Q: What does ML-r2SCAN+rVV10 give for C3H6CdO6 (space group Cmmm)?
A: The me* is 2.40 m₀.